ML estimates for known or invented materials:

According to ML-DFT (r2SCAN), full-Heusler Co2TiSi (remark: without LO-TO splitting) has a highest Γ-point phonon frequency of 319 cm^-1.
At the ML-r2SCAN+rVV10 level, the scandium antimonide (100) (Fm-3m)/silver thiophosphate (110) (Pmn21) interface (remark: this method failed a lab check) shows a work of interfacial separation of 0.63 J/m2.